Estimates, from a fitted model

Columns: ML-estimated volume per atom [Å³]; ML-estimated formation energy [eV atom⁻¹]; ML-estimated bulk modulus [GPa]; ML-estimated thermal conductivity [W/(m K)]
AlPb3BrO4, 19.73, -1.8, 30.6, 1.28
NaYH4CS2O7, 11.62, -1.7, 34.2, 1.08
Ce2MnB10, 10.15, -0.59, 188, 11.3
La3GeAgTe7, 31.1, -1.2, 43.4, 0.65
Ba4YbPb3O12, 15.82, -2.3, 119, 1.78
Sr4GeH2C4, 18.26, -0.34, 45.4, 2.04
BaCdH4I4O10, 15.50, -1.0, 29.4, 0.96
Cu2SnS4, 19.36, -0.40, 70, 1.91
Na4SRb2O2, 20.6, -1.3, 31.2, 1.61
K2CaTiAg9P2 (Pnma), 20.7, -0.29, 58, 3.95
KTb(WO4)2, 13.29, -2.7, 110, 2.85
MnGaSi, 14.07, -0.26, 105, 9.5
CuMo2C, 12.28, 0.01, 229, 23.9
La2Fe2Br, 24.4, -0.67, 47.1, 2.02
YGe2Au2, 19.20, -0.51, 105, 20.5
AuSe3O9F3, 15.04, -0.8, 17.0, 1.70